Rough figures, taken from calculations and perturbed at random

wurtzite BeO [P63mc, no. 186], substitutional B impurity at the Be site complexed with a substitutional B impurity at the Be site by approximate hybrid DFT (HSE06) (remark: the host may rearrange around B_Be–B_Be(-4); B_Be–B_Be(-4) may not be converged) -> pair binding energy (B_Be³⁻ + B_Be¹⁻ ⇌ (B_Be-B_Be)⁴⁻, positive = bound) 2.55 eV
m-ZrO2, substitutional Cl impurity at the O site complexed with a H interstitial defect by approximate hybrid DFT (HSE06) -> transition level (4+/2+) above E_v 1.17 eV
cubic BN [F-43m, no. 216], substitutional C impurity at the B site complexed with a H interstitial defect by approximate hybrid DFT (HSE06) -> double donor level (2+/1+) above E_v 1.22 eV
BAs [F-43m], Zr migration by the interstitial mechanism, zinc-blende, charge 0 by approximate hybrid DFT (HSE06) -> migration barrier in all three dimensions 2.55 eV
beta-Si3N4, nitrogen–silicon divacancy by approximate hybrid DFT (HSE06) (remark: v_Si can rearrange into a lower defect) -> pair binding energy (neutral defects, positive = bound) 5.27 eV
Cu2O [Pn-3m], Ni migration by the interstitial mechanism, cuprite, charge +1, unpaired electrons: 1 by approximate DFT (r2SCAN) -> migration barrier in all three dimensions 0.57 eV
3C-SiC [F-43m, no. 216], Sn diffusing interstitially, q=+2 by approximate hybrid DFT (HSE06) (remark: The final single points moved r2SCAN's barrier by +0.29 eV, so it depends on the k-points, or on which electronic state a run finds; In r2SCAN another form that isn't compact lies up to 0.3 eV below the one that the barrier counts from; At the lowest form or the saddle a carrier is only weakly bound, and spreads over much of the supercell; At the highest saddle the closed shell isn't the lowest electronic state) -> migration barrier in all three dimensions 4.07 eV
cubic GaAs, substitutional Cu impurity at the Ga site complexed with a substitutional Te impurity at the As site by approximate hybrid DFT (HSE06) -> acceptor level (0/1−) above E_v 0.72 eV
rhombohedral LaAlO3 [R-3c], N on O's site next to Sr on La's site by approximate hybrid DFT (HSE06) -> pair binding energy (N_O¹⁻ + Sr_La¹⁻ ⇌ (N_O-Sr_La)²⁻, positive = bound) -0.15 eV
monoclinic ordered Hf0.5Zr0.5O2 [Pc, no. 7], Zr vacancy defect complexed with a H interstitial defect, alloy with ordered site occupancy by approximate hybrid DFT (HSE06) (remark: the host may rearrange around v_Zr–H_i(0)) -> acceptor level (0/1−) above E_v 0.99 eV
wurtzite AlN [P63mc, no. 186], substitutional S impurity at the N site complexed with a substitutional S impurity at the N site by approximate hybrid DFT (HSE06) -> pair binding energy (S_N¹⁺ + S_N¹⁺ ⇌ (S_N-S_N)²⁺, positive = bound) -0.12 eV
YF3 [Pnma], Si migration by the interstitial mechanism, orthorhombic, charge +4 by approximate hybrid DFT (HSE06) (remark: 1 of the search's elastic bands or relaxations gave no result, which could hide a lower path) -> migration barrier height along [0 1 0] 2.2 eV